{"formula": "monoclinic Ca2Cr8Fe3F36", "sg": "P21, no. 4", "xc": "ML-r2SCAN+U", "elastic modulus c33 [GPa]": 87}
{"formula": "orthorhombic Sr4ZnO5", "sg": "Amm2, no. 38", "xc": "ML-DFT-r2SCAN", "elastic modulus c33 [GPa]": 155}
{"formula": "monoclinic Mg2Si9O13", "sg": "C2/m, no. 12", "xc": "ML-r2SCAN+U", "elastic modulus c33 [GPa]": 157}
{"formula": "orthorhombic Y4N", "sg": "Cmce, no. 64", "xc": "ML-DFT-r2SCAN", "elastic modulus c33 [GPa]": 107}
{"formula": "trigonal BaAg2SnS4", "sg": "P3121, no. 152", "xc": "ML-DFT-r2SCAN", "elastic modulus c33 [GPa]": 74}
{"formula": "GdMnAl", "sg": "Pnma", "xc": "ML-DFT-r2SCAN", "elastic modulus c33 [GPa]": 117}
{"formula": "monoclinic KBiS2Se6", "sg": "P21, no. 4", "xc": "ML-r2SCAN+rVV10", "elastic modulus c33 [GPa]": 29}
{"formula": "orthorhombic BaIrZn2", "sg": "Cmcm, no. 63", "xc": "ML-DFT-r2SCAN", "elastic modulus c33 [GPa]": 78}
{"formula": "triclinic RbSn2(AsO4)3", "sg": "P-1, no. 2", "xc": "ML-DFT-r2SCAN", "elastic modulus c33 [GPa]": 105}
{"formula": "orthorhombic Sc2HfP", "sg": "Cmcm, no. 63", "xc": "ML-DFT-r2SCAN", "elastic modulus c33 [GPa]": 181}
{"formula": "triclinic N28H22Cd3O20As4", "sg": "P-1, no. 2", "xc": "ML-r2SCAN+rVV10", "elastic modulus c33 [GPa]": 57}
{"formula": "orthorhombic Ga2ZrO5", "sg": "Pnma, no. 62", "xc": "ML-r2SCAN and PBEsol+U", "elastic modulus c33 [GPa]": 278}